* Na₃NiO₃ (P1̄): ML-r²SCAN+U, with HSE06's ε∞ static dielectric constant κ 7
* Zn₃Ga₄Te₇Se₅ (P6₃): ML-r²SCAN+rVV10 static dielectric constant κ 13
* LiHg₂InS₄ (I4̄2m): ML-r²SCAN and r²SCAN+rVV10 static dielectric constant κ 14
* Ba₄Si₉Sn₂Bi₆O₃₃ (P2₁/m): ML-r2SCAN meta-GGA static dielectric constant κ 18
* Ba₄HgSi₂N₆ (Fddd): ML-r2SCAN meta-GGA static dielectric constant κ 23
* BeGeN₂ (P4₁2₁2): ML-r2SCAN meta-GGA static dielectric constant κ 9
* MgCrO(PO₄) (C2/c): ML-r²SCAN+U and HSE06 static dielectric constant κ 10
* Cs₂SrBr₃Cl (Immm): ML-r²SCAN and r²SCAN+rVV10 static dielectric constant κ 7
* Ba₄Sr₂Ti₃O₁₂ (P2₁/c): ML-r2SCAN meta-GGA static dielectric constant κ 23
* Bi₂MgTiO₆ (P1): ML-r²SCAN and HSE06 static dielectric constant κ 35
* Cs₂BaMnF₆ (C2/m): ML-r²SCAN+U and HSE06 static dielectric constant κ 10
* fergusonite ErNbO₄: ML-r2SCAN meta-GGA static dielectric constant κ 20
* RbK₂La(PO₄)₂ (P3̄m1): ML-r2SCAN meta-GGA static dielectric constant κ 10
* CsAlNiO₃ (Cmcm): ML-HSE06 hybrid DFT static dielectric constant κ 8
* Mg2In2Se5 (P-3m1): ML-r²SCAN and r²SCAN+rVV10 static dielectric constant κ 12
* BaRaZn₂O₄ (P3₁21): ML-r2SCAN meta-GGA static dielectric constant κ 15
* GdSI (Pmmn): ML-r²SCAN+rVV10 and HSE06 static dielectric constant κ 9
* Sr₂Ti₃Mn₂Si₄O₁₆ (P1̄): ML-r²SCAN+U and HSE06 static dielectric constant κ 13
* MgZn₂Co₂PdF₁₆ (P1̄): ML-r²SCAN+U and HSE06 static dielectric constant κ 7
* Rb₄UMo₃O₁₄ (I4̄): ML-r2SCAN meta-GGA static dielectric constant κ 7
* BaCr₂Se₄ (Pmmn): ML-r²SCAN+U and HSE06 static dielectric constant κ 12
* AlGa₄FeGeO₁₁ (Cm): ML-r²SCAN+U, with HSE06's ε∞ static dielectric constant κ 12
* Hf₅ZrGePb₂S₈O₈ (P31m): ML-PBE0 static dielectric constant κ 29
* RhYO₃ (Pnma): ML-r2SCAN meta-GGA static dielectric constant κ 18